A fitted model's guesses for materials that may not exist (not first-principles results)

compound & space group & method & Re(ε) at 633 nm \\
\hline
Sc3Pd4Si2 & C2/m & ML-DFT-r2SCAN & -2 \\
AgCr2 & Fd-3m, cubic & ML-DFT-r2SCAN & 0 \\
Ru6ZnGa5 & Cmmm & ML-DFT-r2SCAN & -1 \\
Sr2Zn & R-3c, rhombohedral & ML-r2SCAN+rVV10 & -9 \\
TiGa4 & Pmm2 & ML-DFT-r2SCAN & 5 \\
Ca6AgGa5 & Cmmm & ML-DFT-r2SCAN & -9 \\
LaCo2Al & Pmmn & ML-DFT-r2SCAN & -4 \\
Ba6CuAu & R3c, rhombohedral & ML-DFT-r2SCAN & -8 \\
TbPd2Rh2 & I4/mmm, tetragonal & ML-DFT-r2SCAN & -8 \\
Ba3Al3Ni18W & Fmm2, orthorhombic & ML-DFT-r2SCAN & -6 \\
Ba2FeZn3Sb4 & P-4m2, tetragonal & ML-r2SCAN+rVV10 & 11 \\
Mg3Rh3Al2 & Pmmm & ML-DFT-r2SCAN & -5 \\
Y3TiSb5 & P-1 & ML-r2SCAN+rVV10 & 6 \\
Hf3Ta9Nb3Cr & P-43m, cubic & ML-DFT-r2SCAN & -5 \\
LaPu2O4Te & P4/mmm, tetragonal & ML-DFT-r2SCAN & 5 \\
Mn2W3V6 & P-4m2, tetragonal & ML-DFT-r2SCAN & 0 \\